Neural-network predictions for materials that may not exist (not first-principles results).

- Cr(110) on ZnO(11−20) (wurtzite structure): ML-r²SCAN+rVV10 with HSE06 band edges electron barrier -0.3 eV
- Cd(0001)/fluorite-structured ThO2(111): ML-r²SCAN+rVV10 with HSE06 band edges electron barrier 2.4 eV
- Ag(111)/rutile-structured SnO2(110): ML-r²SCAN+rVV10 with HSE06 band edges electron barrier -0.3 eV
- Tl(0001) on NaTaO3(001) (orthorhombic perovskite structure): ML-r²SCAN+rVV10 with HSE06 band edges electron barrier 0.1 eV
- Tl(0001)/wurtzite-structured ZnO(11−20): ML-r²SCAN+rVV10 with HSE06 band edges electron barrier -0.1 eV
- Pd(111)/zircon-structured HfSiO4(100): ML-r²SCAN+rVV10 with HSE06 band edges electron barrier 3.3 eV
- Tl(0001) on LiF(001) (rock salt structure): ML-r²SCAN+rVV10 with HSE06 band edges electron barrier 5.7 eV
- CuPd(110)/fluorite-structured BaF2(110): ML-r²SCAN+rVV10 with HSE06 band edges electron barrier 4.2 eV
- Bi(0001) on CaF2(110) (fluorite structure): ML-r²SCAN+rVV10 with HSE06 band edges electron barrier 5.0 eV
- Pb(111)/rhombohedral trifluoride-structured AlF3(10−10): ML-r²SCAN+rVV10 with HSE06 band edges electron barrier 1.6 eV
- Zr(0001) on Si3N4(0001) (α-silicon nitride structure): ML-r²SCAN+rVV10 with HSE06 band edges electron barrier 3.5 eV
- Zr(0001)/ilmenite-structured MgTiO3(0001): ML-r²SCAN+rVV10 with HSE06 band edges electron barrier 0.5 eV
- Re(0001) on YAlO3(010) (orthorhombic perovskite structure): ML-r²SCAN+rVV10 with HSE06 band edges electron barrier 3.9 eV
- W(110) on SnO2(101) (rutile structure): ML-r²SCAN+rVV10 with HSE06 band edges electron barrier -0.3 eV
- Al3Sc(111)/GeO2(101) (rutile type): ML-r²SCAN+rVV10 with HSE06 band edges electron barrier 0.3 eV
- Re(0001) on CaMoO4(112) (scheelite structure): ML-r²SCAN+rVV10 with HSE06 band edges electron barrier 0.7 eV
- Sb(0001)/C(111) (diamond type): ML-r²SCAN+rVV10 with HSE06 band edges electron barrier 3.9 eV
- Ag(001)/Al-terminated γ-LiAlO2-structured LiAlO2(101): ML-r²SCAN+rVV10 with HSE06 band edges electron barrier 3.3 eV
- Au(001)/orthorhombic perovskite-structured LaScO3(100): ML-r²SCAN+rVV10 with HSE06 band edges electron barrier 3.1 eV
- CuZn(110)/SiO2(100) (rutile type): ML-r²SCAN+rVV10 with HSE06 band edges electron barrier 2.4 eV
- Pd(111)/rutile-structured MgF2(101): ML-r²SCAN+rVV10 with HSE06 band edges electron barrier 3.9 eV
- Y(0001)/Hf-terminated orthorhombic perovskite-structured SrHfO3(101): ML-r²SCAN+rVV10 with HSE06 band edges electron barrier 1.2 eV
- Sn(100)/wurtzite-structured GaN(11−20): ML-r²SCAN+rVV10 with HSE06 band edges electron barrier 1.0 eV
- Au(111)/wolframite-structured ZnWO4(010): ML-r²SCAN+rVV10 with HSE06 band edges electron barrier 1.3 eV